Machine-learning estimates, not calculations

When a complex of an interstitial Be atom and Sn incorporated on the Ga sublattice in wurtzite gallium(III) nitride is calculated with surrogate HSE, the pair binding energy for neutral pair from neutral constituents (positive means attraction) is 0.06 eV.